Predictions of a model fitted to DFT for materials that may not exist (not calculations):

Calculations on the β-Al<sub>1.25</sub>Ga<sub>0.75</sub>O<sub>3</sub>–β-ScGaO<sub>3</sub> heterointerface (substrate: β-Al<sub>0.5</sub>Ga<sub>1.5</sub>O<sub>3</sub>(001)) with an ML model of a dielectric-dependent hybrid+SOC (remark: this method failed a lab check) yield a conduction-band offset (second layer minus the first layer) of -0.11 eV.